Machine-learning estimates, not calculations

{"formula": "4H-SiC", "case": "Al_Si substitution paired with interstitial fluorine", "xc": "estimated HSE06", "neutral complex dissociation energy [eV]": 2.75}
{"formula": "wurtzite GaN", "case": "interstitial N atom immediately neighbouring the F interstitial", "xc": "surrogate HSE06", "pair binding energy (F_i(0) + N_i(+1) → F_i–N_i(+1)) [eV]": 1.53}
{"formula": "polar orthorhombic HfO2", "case": "Cu_i interstitial beside N substituting for O", "xc": "surrogate HSE06", "binding energy (positive if they attract) (between neutral defects) [eV]": 3.98}
{"formula": "beta-Ga2O3", "case": "Fe on the Ga sublattice and the Fe-on-Ga substitution on neighbouring sites", "xc": "ML-HSE06", "binding energy (positive if they attract) (Fermi level at the host's own trapped hole's level) [eV]": -0.28}